Properties predicted by machine learning

Task: estimate the ML-r2SCAN+rVV10 result for amorphous Sn30Se70 (remark: a learned potential made the glass).
Answer: formation energy per atom (E_form) -0.24 eV per atom

Q: What does ML-r2SCAN+rVV10 give for non-crystalline Si₂₂Al₁₆.₆O₄₆N₁₅.₃ (remark: a learned potential made the glass)?
A: The formation energy per atom (E_form) is -2.51 eV per atom.

Task: estimate the ML-r2SCAN+rVV10 result for amorphous Si43Ge28Sb10Se19 (remark: a learned potential made the glass).
Answer: formation energy per atom (E_form) 0.05 eV per atom

Task: estimate the ML-r2SCAN+rVV10 result for non-crystalline Se-Sb-In (33 at.% Sb and 16 at.% In, balance Se) (remark: a learned potential made the glass).
Answer: formation energy per atom (E_form) -0.26 eV per atom

Task: estimate the ML-r2SCAN+rVV10 result for non-crystalline Ge-Te-Hf (18 at.% Te and 6 at.% Hf, balance Ge) (remark: a learned potential made the glass).
Answer: formation energy per atom (E_form) 0.07 eV per atom

Q: What does ML-r2SCAN+rVV10 give for amorphous Si86Na8B6 oxide (remark: a learned potential made the glass)?
A: The formation energy per atom (E_form) is -2.92 eV per atom.

Q: What does ML-r2SCAN+rVV10 give for amorphous Ga52Ag29Ta19 oxide (remark: a learned potential made the glass)?
A: The formation energy per atom (E_form) is -2.01 eV per atom.

Task: estimate the ML-r2SCAN+rVV10 result for non-crystalline germanium aluminum magnesium oxide (Ge₀.₄₉Al₀.₂₇Mg₀.₂₄O₁.₆₂₅) (remark: a learned potential made the glass).
Answer: formation energy per atom (E_form) -2.36 eV per atom

Q: What does ML-r2SCAN+rVV10 give for non-crystalline Hf₁₈.₄Y₁₂.₂Zr₆.₃O₅₄.₃N₈.₈ (remark: a learned potential made the glass)?
A: The formation energy per atom (E_form) is -3.47 eV per atom.

Q: What does ML-r2SCAN+rVV10 give for non-crystalline Hf₂₃.₄Al₁₃.₂O₅₇.₁N₆.₃ (remark: a learned potential made the glass)?
A: The formation energy per atom (E_form) is -3.34 eV per atom.

Task: estimate the ML-r2SCAN+rVV10 result for amorphous Sb44Te14Se42 (remark: a learned potential made the glass).
Answer: formation energy per atom (E_form) -0.11 eV per atom

Q: What does ML-r2SCAN+rVV10 give for amorphous Si40Al40Ti15Ni5 oxide (remark: a learned potential made the glass)?
A: The formation energy per atom (E_form) is -3.04 eV per atom.

Task: estimate the ML-r2SCAN+rVV10 result for non-crystalline Si₂₁.₃Zr₁₂.₆Al₂.₂O₄₉.₂N₁₄.₇ (remark: a learned potential made the glass).
Answer: formation energy per atom (E_form) -2.71 eV per atom

Q: What does ML-r2SCAN+rVV10 give for amorphous Ge21Sb30Te27S22 (remark: a learned potential made the glass)?
A: The formation energy per atom (E_form) is -0.04 eV per atom.

Task: estimate the ML-r2SCAN+rVV10 result for non-crystalline indium silicon tungsten gallium oxide (In₀.₆Si₀.₂₁W₀.₁₇Ga₀.₀₂O₁.₈₆) (remark: a learned potential made the glass).
Answer: formation energy per atom (E_form) -2.15 eV per atom

Task: estimate the ML-r2SCAN+rVV10 result for non-crystalline aluminum barium magnesium oxide (Al₀.₅₉Ba₀.₂₉Mg₀.₁₂O₁.₂₉₅) (remark: a learned potential made the glass).
Answer: formation energy per atom (E_form) -3.20 eV per atom